Estimates for ideal, clean interfaces

Within estimated r2SCAN+rVV10, CuScO2(10-10) with a tetragonal YSi2(103) overlayer (remark: this method failed a lab check: work of separation) is found to have a work of separation of 0.89 J/m². Within estimated r2SCAN+rVV10, Cmcm ZrSi(010) on Pm-3m BaSnO3(100) (remark: this method failed a lab check: work of separation) is found to have a work of separation of 1.77 J/m². Within estimated r2SCAN+rVV10, La2Zr2O7(110) with a Cu2SnS3(010) overlayer is found to have a work of separation of 0.96 J/m². Sb2Te3(0001) with a Rb2S3(110) overlayer was studied in estimated r2SCAN+rVV10, where its work of separation equals 0.24 J/m². KN3(001) with a Si(100) overlayer was studied in estimated r2SCAN+rVV10, where its work of separation equals 0.9 J/m². AlP(110) with a WO3(001) overlayer was studied in estimated r2SCAN+rVV10, where its work of separation equals 0.78 J/m². Within estimated r2SCAN+rVV10, AlInAs2(100) [zincblende (110)] with a RuSe2(100) overlayer is found to have a work of separation of 1.15 J/m². SrSb2O6(10-11) with a Ru2Si(010) overlayer was studied in estimated r2SCAN+rVV10 (remark: this method failed a lab check: work of separation), where its work of separation equals 1.76 J/m². F-43m BN(110) on Cmce KO(010) was studied in estimated r2SCAN+rVV10, where its work of separation equals 0.52 J/m². Within estimated r2SCAN+rVV10, Fm-3m HfB12(100) on P4132 Nb3Al2C(100) is found to have a work of separation of 4.38 J/m². Within estimated r2SCAN+rVV10, Fe(100) with a PtGe2(110) overlayer is found to have a work of separation of 3.36 J/m². Pnma PtSi(100) on Fm-3m Co2MnGe(111) was studied in estimated r2SCAN+rVV10, where its work of separation equals 4.26 J/m². Within estimated r2SCAN+rVV10, In(110) with an IrO2(100) overlayer is found to have a work of separation of 2.47 J/m². Within estimated r2SCAN+rVV10, zinc-blende BN(111)B with a NdZn(111) overlayer (remark: this method failed a lab check: work of separation) is found to have a work of separation of 2.88 J/m². Within estimated r2SCAN+rVV10, LaRh2(100) with a Cr5B3(001) overlayer is found to have a work of separation of 4.27 J/m². PrOI(001) with a SrZn2P2(10-11) overlayer was studied in estimated r2SCAN+rVV10, where its work of separation equals 0.24 J/m². KPrS2(10-14) with a Ti2C(100) overlayer was studied in estimated r2SCAN+rVV10 (remark: this method failed a lab check: work of separation), where its work of separation equals 1.11 J/m². Within estimated r2SCAN+rVV10, Ag(111) with a MnPd(001) overlayer is found to have a work of separation of 2.46 J/m². I4/mmm MoSi2(001) on P212121 Ag2GeO3(001) was studied in estimated r2SCAN+rVV10 (remark: this method failed a lab check: work of separation), where its work of separation equals 2.54 J/m². MnPd(110) with a TiTe2(0001) overlayer was studied in estimated r2SCAN+rVV10, where its work of separation equals 1.31 J/m². Within estimated r2SCAN+rVV10, NaAlF4(010) with a SnO(001) overlayer is found to have a work of separation of 0.19 J/m². Within estimated r2SCAN+rVV10, CuGaS2(110) with a TaSb2(001) overlayer (remark: this method failed a lab check: work of separation) is found to have a work of separation of 2.14 J/m². Within estimated r2SCAN+rVV10, Pd(111) deposited on Si-terminated Mo5Si3(110) (remark: this method has passed no lab check, and failed one on pairs that react) is found to have a work of separation of 4.2 J/m². P63/mmc Ho(0001) on Cmcm FeAl6(001) was studied in estimated r2SCAN+rVV10, where its work of separation equals 3.12 J/m². Within estimated r2SCAN+rVV10, Nb(111) with a Co2MnGa(110) overlayer is found to have a work of separation of 4.13 J/m². Within estimated r2SCAN+rVV10, KMgF3(100) with a TiO(201) overlayer (remark: this method failed a lab check: work of separation) is found to have a work of separation of 0.94 J/m². cubic GaN(110) with an InS(010) overlayer was studied in estimated r2SCAN+rVV10, where its work of separation equals 1.83 J/m². Within estimated r2SCAN+rVV10, RuAl(110) on RuO2(100) (rutile structure) (remark: this method has passed no lab check, and failed one on pairs that react) is found to have a work of separation of 3.07 J/m². Within estimated r2SCAN+rVV10, Rh2S3(100) with a Mo2N(001) overlayer (remark: this method failed a lab check: work of separation) is found to have a work of separation of 2.43 J/m². Within estimated r2SCAN+rVV10, Ti2N(111) with a Fe(111) overlayer is found to have a work of separation of 4.18 J/m². LaSb(100) with a Co2Si(100) overlayer was studied in estimated r2SCAN+rVV10, where its work of separation equals 2.63 J/m². Mo2N(100) with a Ba3SnO(111) overlayer was studied in estimated r2SCAN+rVV10, where its work of separation equals 1.81 J/m².